These calculated values have been blurred a little, so none is exact

BAs, B-site Ca with an adjacent B vacancy with charge -4, zinc-blende | approximate r2SCAN (remark: The guest and the vacancy have formal charges of one sign, so they may repel, and be kept together only by the definition; The r2SCAN search in 216 sites also met a path whose top is at only about 3.2 eV) | energy barrier for diffusion (excluding formation) (in all three dimensions): 3.59 eV
ZrSiO4 [I41/amd], Mo in interstitial configuration in charge state +6, zircon-type | approximate HSE06 | activation energy for migration (along [0 0 1]): 1.22 eV
SiC, Al_i in charge state +3, 3C | approximate r2SCAN | long-range migration barrier (in all three dimensions): 2.86 eV
CdTe [F-43m], Zn_Cd-V_Cd pair in charge state -2, zinc-blende | approximate r2SCAN | hopping barrier for long-range diffusion (in all three dimensions): 1.35 eV
BN [P63/mmc], As interstitial, q = -1, hexagonal | approximate r2SCAN | energy barrier for diffusion (excluding formation) (within the (0 0 1) plane): 0.03 eV
In2O3, N on interstitial sites carrying total charge +3, bixbyite | approximate r2SCAN | energy barrier for diffusion (excluding formation) (in all three dimensions): 1.2 eV
InP [F-43m], Ag(i)(+1), zinc-blende | approximate r2SCAN | migration barrier (in all three dimensions): 0.34 eV
HfO2, vacancy-assisted Sc on Hf sites (with V_Hf) with charge -5, polar orthorhombic | approximate HSE06 (remark: The guest and the vacancy have formal charges of one sign, so they may repel, and be kept together only by the definition; The r2SCAN search in 96 sites also met a path whose top is at only about 2.2 eV) | migration energy (along [0 0 1]): 2.92 eV